{"compound": "monoclinic MoO2(100)/GeSb2Te4(0001) stack", "method": "ML-r²SCAN+rVV10", "remark": "this method failed a lab check", "work of separation W_sep [J/m^2]": 0.42}
{"compound": "P3121 IrGe4(0001) on Pm-3m TaIr3(111)", "method": "ML-r²SCAN+rVV10", "remark": "this method failed a lab check", "work of separation W_sep [J/m^2]": 3.87}
{"compound": "monoclinic MoO2(10-1)/CuInS2(101) stack", "method": "ML-r²SCAN+rVV10", "remark": "this method failed a lab check", "work of separation W_sep [J/m^2]": 0.81}
{"compound": "ScSb(100)/NbB2(11-20) stack", "method": "ML-r²SCAN+rVV10", "remark": "this method failed a lab check", "work of separation W_sep [J/m^2]": 2.02}
{"compound": "AgAlS2(101)/TiC(100) stack", "method": "ML-r²SCAN+rVV10", "remark": "this method failed a lab check", "work of separation W_sep [J/m^2]": 1.00}
{"compound": "Ni3B(010)/Ti3Al(0001) stack", "method": "ML-r²SCAN+rVV10", "remark": "this method failed a lab check", "work of separation W_sep [J/m^2]": 5.45}
{"compound": "P63/mmc BN(0001) on Pm-3m TmMg(100)", "method": "ML-r²SCAN+rVV10", "remark": "this method failed a lab check", "work of separation W_sep [J/m^2]": 0.72}
{"compound": "InNbO4(11-1)/SiB3(010) stack, fit 2", "method": "ML-r²SCAN+rVV10", "remark": "this method failed a lab check", "work of separation W_sep [J/m^2]": 2.28}
{"compound": "Pm-3n Mo3Ga(100) on C2/c SrSiO3(10-1)", "method": "ML-r²SCAN+rVV10", "remark": "this method failed a lab check", "work of separation W_sep [J/m^2]": 1.16}
{"compound": "Ca(111)/BaAl2O4(0001) stack, fit 2", "method": "ML-r²SCAN+rVV10", "remark": "this method failed a lab check", "work of separation W_sep [J/m^2]": 1.82}
{"compound": "Cu2ZnGeSe4(101)/GeF2(100) stack", "method": "ML-r²SCAN+rVV10", "remark": "this method failed a lab check", "work of separation W_sep [J/m^2]": 0.38}
{"compound": "P213 ZrOS(110) on P21/c NdCuS2(110)", "method": "ML-r²SCAN+rVV10", "remark": "this method failed a lab check", "work of separation W_sep [J/m^2]": 1.03}
{"compound": "Y2BiO2(001)/NdSb(100) stack", "method": "ML-r²SCAN+rVV10", "remark": "this method failed a lab check", "work of separation W_sep [J/m^2]": 1.59}
{"compound": "Pm-3m VRh3(100) on P-31m BaSb2O6(10-12)", "method": "ML-r²SCAN+rVV10", "remark": "this method failed a lab check", "work of separation W_sep [J/m^2]": 2.77}
{"compound": "AuSn(10-10)/NaBr(100) stack", "method": "ML-r²SCAN+rVV10", "remark": "this method failed a lab check", "work of separation W_sep [J/m^2]": 0.27}
{"compound": "BP(110)/InN(11-20) stack", "method": "ML-r²SCAN+rVV10", "remark": "this method failed a lab check", "work of separation W_sep [J/m^2]": 1.98}